# Neural-network predictions for possibly hypothetical materials (not simulated directly)

[ML-r2SCAN] PtSr₄ in Pm-3m: estimated VBM–CBM gap = 0.00 eV